Estimated by a model fitted to DFT

Q: What does ML-predicted HSE06 give for Mn on Ga's site next to interstitial Fe in zinc-blende GaSb (F-43m) (remark: shallow levels aren't counted)?
A: The transition level above valence band (0/-1) is 0.63 eV.

Task: estimate the ML-predicted HSE06 result for the titanium–carbon complex (TiGa–CGa) in alpha-GaN (remark: shallow levels aren't counted).
Answer: transition level above valence band (+1/0) 2.99 eV

Q: What does ML-estimated HSE06 give for Hf on Al's site next to Ta on Al's site in alpha-Al2O3 (R-3c) (remark: shallow levels aren't counted)?
A: The transition level above valence band (-2/-3) is 7.82 eV.

Task: estimate the ML-HSE06 result for the tungsten–tantalum complex (WHf–TaHf) in m-HfO<sub>2</sub> (remark: shallow levels aren't counted).
Answer: transition level above valence band (0/-1) 4.85 eV

Task: estimate the ML-predicted HSE06 result for Be on Al's site next to N on Al's site in wurtzite AlN (P63mc) (remark: shallow levels aren't counted).
Answer: transition level above valence band (+1/0) 1.84 eV

Q: What does ML-predicted HSE06 give for the hydrogen–arsenic complex (H<sub>i</sub>–As<sub>P</sub>) in ZB InP (remark: shallow levels aren't counted)?
A: The transition level above valence band (+1/-1) is 1.31 eV.

Q: What does ML-estimated HSE06 give for Al on Ca's site next to interstitial H in CaF2 (Fm-3m) (remark: shallow levels aren't counted)?
A: The transition level above valence band (0/-2) is 9.39 eV.

Task: estimate the surrogate HSE06 result for the lithium–iron complex (LiZn–FeZn) in sphalerite ZnSe (remark: shallow levels aren't counted).
Answer: transition level above valence band (0/-1) 0.67 eV

Task: estimate the surrogate HSE06 result for the fluorine–aluminum complex (FN–AlB) in h-BN (P6<sub>3</sub>/mmc) (remark: shallow levels aren't counted).
Answer: transition level above valence band (+1/0) 2.59 eV

Q: What does ML-estimated HSE06 give for the arsenic–aluminum complex (AsO–AlCu) in Cu<sub>2</sub>O (Pn-3m) (remark: shallow levels aren't counted)?
A: The transition level above valence band (0/-1) is 1.98 eV.

Q: What does ML-HSE06 give for the zinc–germanium complex (Zn<sub>i</sub>–Ge<sub>Zn</sub>) in wurtzite ZnO (remark: shallow levels aren't counted)?
A: The transition level above valence band (+4/+2) is 1.16 eV.

Task: estimate the ML-estimated HSE06 result for the tantalum–lutetium complex (TaW–LuW) in 2H-WS<sub>2</sub> (P6<sub>3</sub>/mmc) (remark: shallow levels aren't counted).
Answer: transition level above valence band (-1/-2) 0.45 eV

Q: What does ML-predicted HSE06 give for the oxygen–chromium complex (O<sub>i</sub>–Cr<sub>i</sub>) in cubic Sc<sub>2</sub>O<sub>3</sub> (remark: shallow levels aren't counted)?
A: The transition level above valence band (0/-1) is 3.67 eV.

Task: estimate the ML-HSE06 result for Sc on Zr's site next to Te on O's site in HfZrO4 (Pc) (an ordered alloy) (remark: shallow levels aren't counted).
Answer: transition level above valence band (-1/-3) 5.37 eV

Task: estimate the estimated HSE06 result for the complex formed by vanadium in an interstitial position and a vacancy in diamond-cubic Ge (Fd-3m) (remark: shallow levels aren't counted).
Answer: transition level above valence band (+1/-1) 0.09 eV

Q: What does ML-HSE06 give for the fluorine–carbon complex (FO–CO) in rutile SnO<sub>2</sub> (P4<sub>2</sub>/mnm) (remark: shallow levels aren't counted)?
A: The transition level above valence band (+5/+3) is 1.11 eV.